In0.5625Ga0.4375As/In0.25Ga0.75As0.9375Sb0.0625 on GaAs(001) | ML-HSE06 + SOC (remark: this method failed a lab check) | electron barrier from the first layer into the second: 0.15 eV
junction between InAsP (P fraction 0.625) and InAlAs (In fraction 0.4375), strained to GaAs (001) | ML-HSE06 + SOC (remark: this method failed a lab check) | electron barrier from the first layer into the second: 0.54 eV
In0.5625Ga0.4375As/In0.5625Al0.4375As0.9375Sb0.0625 on InP(001) | ML-HSE06 + SOC (remark: this method failed a lab check) | electron barrier from the first layer into the second: 0.43 eV
junction between In$_{0.5}$Al$_{0.125}$Ga$_{0.375}$As and Hg$_{0.3125}$Cd$_{0.6875}$Te$_{0.9375}$Se$_{0.0625}$, strained to InP (001) | ML-HSE06 + SOC (remark: this method failed a lab check) | electron barrier from the first layer into the second: 0.19 eV